Estimated by a model fitted to DFT

compound & functional & remark & result \\
\hline
F-43m BN(111)B on R-3m B6P(01-12) & ML-r2SCAN+rVV10 & - & separation work 2.43 J/m^2 \\
Pt3Sn(111) on quartz-structured GeO2(0001) & ML-r2SCAN+rVV10 & this method failed a lab check: a work of adhesion's change between two substrates & ideal work of separation (W_sep) 0.5 J/m^2 \\
orthorhombic Pt2Ge3(100) on top of NaCl-type ThP(100) & ML-r2SCAN+rVV10 & - & separation work 2.13 J/m^2 \\
Pm-3m YbPd(110) on I-42d CuGaS2(101) & ML-r2SCAN+rVV10 & this method failed a lab check: work of separation & separation work 2.04 J/m^2 \\
Im-3m Mo(110) on P3m1 CuScS2(11-20) & ML-r2SCAN+rVV10 & this method failed a lab check: work of separation & separation work 2.33 J/m^2 \\
δ-TaNi3(010) on top of cubic Pd3Sn(110) & ML-r2SCAN+rVV10 & - & separation work 4.32 J/m^2 \\
orthorhombic perovskite BaTiO3(100) on top of tetragonal CdSiAs2(101) & ML-r2SCAN+rVV10 & - & separation work 0.47 J/m^2 \\
face-centered cubic Th(110) on top of CsCl-type TiTc(110) & ML-r2SCAN+rVV10 & - & separation work 3.3 J/m^2 \\
FeSi-type PdGa(111) on top of D019 Ti3Al(0001) & ML-r2SCAN+rVV10 & - & separation work 3.57 J/m^2 \\
cubic CeO2(110) on top of orthorhombic AlInN2(100) [wurtzite (11-20)] & ML-r2SCAN+rVV10 & - & separation work 1.55 J/m^2 \\
rhombohedral RbYS2(0001) on top of rhombohedral Bi2Se3(0001) & ML-r2SCAN+rVV10 & - & separation work 0.26 J/m^2 \\
tetragonal TiAl3(101) on top of orthorhombic Nb3B4(101) & ML-r2SCAN+rVV10 & - & separation work 4.27 J/m^2 \\
face-centered cubic Pd(100) on top of tetragonal NbP(101) & ML-r2SCAN+rVV10 & - & separation work 4.09 J/m^2 \\
Cmcm YGe(010) on Pnma SrHfO3(010) & ML-r2SCAN+rVV10 & this method failed a lab check: work of separation & separation work 2.41 J/m^2 \\
tetragonal NbP(103) on top of orthorhombic Ca2Si(001) & ML-r2SCAN+rVV10 & this method failed a lab check: work of separation & separation work 1.97 J/m^2 \\
L12 ThRh3(110) on top of TaN(10-10) [P-62m] & ML-r2SCAN+rVV10 & - & separation work 4.45 J/m^2 \\
hexagonal LaCu2(0001) on top of cubic FeRh(111) & ML-r2SCAN+rVV10 & - & separation work 3.57 J/m^2 \\
cubic ZrIr3(100) on top of tetragonal MgF2(110) & ML-r2SCAN+rVV10 & this method failed a lab check: work of separation & separation work 0.94 J/m^2 \\
Pm-3m VRh3(110) on P2/c ScNbO4(110) & ML-r2SCAN+rVV10 & this method failed a lab check: work of separation & separation work 1.97 J/m^2 \\
cubic SrS(100) on top of tetragonal PdS(001) & ML-r2SCAN+rVV10 & - & separation work 0.94 J/m^2 \\
P63/mmc ZrNi3(10-11) on I4/mmm Na2HgO2(110) & ML-r2SCAN+rVV10 & this method failed a lab check: work of separation & separation work 2.91 J/m^2 \\
413 MAX phase AlTi4N3(0001) on top of body-centered cubic V(111) & ML-r2SCAN+rVV10 & - & separation work 4.11 J/m^2 \\
trigonal Ta2C(0001) on top of cubic ScAl3(100) & ML-r2SCAN+rVV10 & - & separation work 4.17 J/m^2 \\
hexagonal V2AlC(0001) on top of antifluorite Na2Te(111) & ML-r2SCAN+rVV10 & this method failed a lab check: work of separation & separation work 1.16 J/m^2 \\